AcNb3O9(10-2) surface (space group P2_1/m), from the bulk band edges | ML-hybrid DFT (HSE06) | ionisation energy: 7.92 eV
BaCuP2O7 (space group P-1), (001) surface, from the bulk band edges | ML-hybrid DFT (HSE06) | ionisation energy: 7.66 eV